Surrogate-model predictions

crystal	symmetry	case	functional	result
hexagonal La2O3	P-3m1	vacancy of O next to interstitial Cl	ML-HSE06	binding energy (neutral defects, energy cost of separating the pair) 2.31 eV
sinoite (Si<sub>2</sub>N<sub>2</sub>O)	-	fluorine-sulfur pair (F<sub>i</sub>–S<sub>N</sub>)	ML-HSE06	binding energy ((S<sub>N</sub>-F<sub>i</sub>)<sup>+</sup> formed from S<sub>N</sub><sup>+</sup> + F<sub>i</sub><sup>0</sup>, energy cost of separating the pair) 0.7 eV
wurtzite ZnO	P63mc	Fe on Zn's site next to Si on Zn's site	ML-estimated HSE06	binding energy (neutral defects, energy cost of separating the pair) 0.07 eV
beta-Ga2O3	C2/m	Ca on Ga's site next to Sn on Ga's site	ML-predicted HSE06	binding energy ((Ca<sub>Ga</sub>-Sn<sub>Ga</sub>)<sup>+</sup> formed from Ca<sub>Ga</sub><sup>0</sup> + Sn<sub>Ga</sub><sup>+</sup>, energy cost of separating the pair) 0.14 eV
cubic GaSb	-	lithium-potassium pair (Li<sub>i</sub>–K<sub>i</sub>)	estimated HSE06	binding energy ((K<sub>i</sub>-Li<sub>i</sub>)<sup>2+</sup> formed from K<sub>i</sub><sup>+</sup> + Li<sub>i</sub><sup>+</sup>, energy cost of separating the pair) -0.16 eV
C	Fd-3m, no. 227	lithium-arsenic pair (Li<sub>i</sub>–As<sub>C</sub>)	surrogate HSE06	binding energy ((As<sub>C</sub>-Li<sub>i</sub>)<sup>+</sup> formed from As<sub>C</sub><sup>+</sup> + Li<sub>i</sub><sup>0</sup>, energy cost of separating the pair) 1.02 eV
2H-AlN	-	zirconium-molybdenum pair (Zr<sub>Al</sub>–Mo<sub>Al</sub>)	ML-predicted HSE06	binding energy ((Mo<sub>Al</sub>-Zr<sub>Al</sub>)<sup>+</sup> formed from Mo<sub>Al</sub><sup>0</sup> + Zr<sub>Al</sub><sup>+</sup>, energy cost of separating the pair) 0.38 eV
Cu2O	Pn-3m	N on O's site next to Ti on Cu's site	ML-estimated HSE06	binding energy ((N<sub>O</sub>-Ti<sub>Cu</sub>)<sup>0</sup> formed from N<sub>O</sub><sup>-</sup> + Ti<sub>Cu</sub><sup>+</sup>, energy cost of separating the pair) 1.01 eV